compound  symmetry  theory  remark  result
bilayer TaRhTe4  -  ML-r2SCAN+rVV10  this method failed a lab check  interfacial work of separation 0.356 J/m2
rhombohedral Ga₃PO₇(11-20)/zircon-type TbVO₄(100) heterointerface  -  ML-r2SCAN+rVV10 with HSE06 band edges  4f levels left out  valence-band offset (Ga₃PO₇ minus TbVO₄) -0.07 eV
PdBi₂  Pa-3  ML-r2SCAN  -  E_f -0.18 eV atom⁻¹
P63/mmc CuScO2(10-10) on P-3m1 CaZn2P2(0001)  -  ML-r2SCAN+rVV10 with HSE06 band edges  -  valence-band offset (CuScO₂ minus CaZn₂P₂) -1.62 eV